Machine-learning estimates, not calculations

4H-SiC (space group P6_3mc, #186), zinc-boron pair (Zn_C–B_Si); ML-predicted HSE06 (remark: shallow levels aren't counted); transition level above valence band (-1/-2) 2.04 eV
theta-Al2O3 (space group C2/m, #12), nickel-lutetium pair (Ni_Al–Lu_Al); estimated HSE06 (remark: shallow levels aren't counted); transition level above valence band (-1/-2) 5.9 eV
Si, yttrium-gold pair (Y_Si–Au_Si); ML-estimated HSE06 (remark: shallow levels aren't counted); transition level above valence band (0/-1) 0.85 eV